ML estimates for materials that may not exist (not first-principles results).

When Li2MnO2 (lithium manganese oxide) (Immm, no. 71) is calculated with ML-DFT (r2SCAN), the ⟨ωph⟩ is 375 cm^-1. When InZn2MoO6 (indium zinc molybdenum oxide) (P1, no. 1) is calculated with ML-DFT (r2SCAN), the maximum local moment m_max is 0.52 μ_B.